Within ML-r²SCAN, tetragonal AlPS4 (I-4) is found to have a total (electronic + ionic) dielectric constant of 7.

Within ML-r²SCAN, trigonal Tl3AgMo2O8 (P-3) is found to have a total (electronic + ionic) dielectric constant of 19.

monoclinic Rb6Tl4Te5O18 (P2_1) was studied in ML-r2SCAN+U, with HSE06's ε∞, where its total (electronic + ionic) dielectric constant equals 13.

Within ML-r²SCAN, Ba3Ac2UAs6 (C2/m) is found to have a total (electronic + ionic) dielectric constant of 27.

hexagonal ZrI3 (P6_3/mcm) was studied in ML-r2SCAN+U+rVV10 and HSE06, where its total (electronic + ionic) dielectric constant equals 10.

Within ML-r2SCAN and r2SCAN+rVV10, BeHg3SeS3 (Cmc21) is found to have a total (electronic + ionic) dielectric constant of 18.

Ag2Te3O8 (P-1) was studied in ML-r²SCAN, where its total (electronic + ionic) dielectric constant equals 19.

CuGaSn2P4 (I-42m) was studied in ML-HSE06+D3, where its total (electronic + ionic) dielectric constant equals 13.

Bi3O4I (C2/m) was studied in ML-r²SCAN, where its total (electronic + ionic) dielectric constant equals 33.

monoclinic BaAsP (C2) was studied in ML-r²SCAN, where its total (electronic + ionic) dielectric constant equals 17.

monoclinic Ba2La2Si2O9 (P2_1/c) was studied in ML-r²SCAN, where its total (electronic + ionic) dielectric constant equals 16.

tetragonal Rb5PdO2Te (P4/mmm) was studied in ML-r2SCAN and r2SCAN+rVV10, where its total (electronic + ionic) dielectric constant equals 9.

triclinic B2P2O7F2 (P1) was studied in ML-r²SCAN, where its total (electronic + ionic) dielectric constant equals 4.3.

Within ML-r²SCAN, orthorhombic Na2CoO2 (Immm) is found to have a total (electronic + ionic) dielectric constant of 7.

Within ML-r²SCAN, GaAt3 (C2/m) is found to have a total (electronic + ionic) dielectric constant of 9.

monoclinic Li3Sr2NbN4 (C2/c) was studied in ML-HSE, where its total (electronic + ionic) dielectric constant equals 15.

Within ML-r²SCAN, monoclinic C6H9NO6 (Cc) is found to have a total (electronic + ionic) dielectric constant of 4.2.

CaHBr (P4/nmm) was studied in ML-r²SCAN, where its total (electronic + ionic) dielectric constant equals 9.

Within ML-r2SCANh, trigonal Ta14GaReO40 (P31m) is found to have a total (electronic + ionic) dielectric constant of 28.

MgZrNb2O8 (C2/c) was studied in ML-r²SCAN, where its total (electronic + ionic) dielectric constant equals 22.

orthorhombic MgZnGeO4 (Imma) was studied in ML-r²SCAN, where its total (electronic + ionic) dielectric constant equals 10.

Within ML-r2SCAN+U and HSE06, rhombohedral Cs4NaCr2AgF12 (R-3m) is found to have a total (electronic + ionic) dielectric constant of 7.

hexagonal KRhO2 (P6_3/m) was studied in ML-r2SCAN+U and HSE06, where its total (electronic + ionic) dielectric constant equals 8.

orthorhombic MgNi2O3 (P2_12_12) was studied in ML-PBEsol+U, where its total (electronic + ionic) dielectric constant equals 12.

monoclinic SrBiTaO5 (P2_1) was studied in ML-r2SCANh, where its total (electronic + ionic) dielectric constant equals 27.

Within ML-r2SCAN+U and HSE06, monoclinic BaIn2TiF8 (P2/m) is found to have a total (electronic + ionic) dielectric constant of 23.

monoclinic Ca(HSeO3)2 (P2_1/c) was studied in ML-r²SCAN, where its total (electronic + ionic) dielectric constant equals 6.4.

Within ML-HSE, monoclinic RaLaZnRuO6 (Cm) is found to have a total (electronic + ionic) dielectric constant of 28.

trigonal Tb2O2Te (P-3m1) was studied in ML-r²SCAN, where its total (electronic + ionic) dielectric constant equals 15.

orthorhombic Mg2Sc2O5 (Cmcm) was studied in ML-r²SCAN, where its total (electronic + ionic) dielectric constant equals 16.

monoclinic Ac2MgTiO6 (P2_1/c) was studied in ML-HSE, where its total (electronic + ionic) dielectric constant equals 33.

rhombohedral Mg2SiSnO6 (R3) was studied in ML-r²SCAN, where its total (electronic + ionic) dielectric constant equals 11.